Estimates, from a fitted model

B₂Nb₅Si (ML-estimated second-order elastic constant C11: 450 GPa)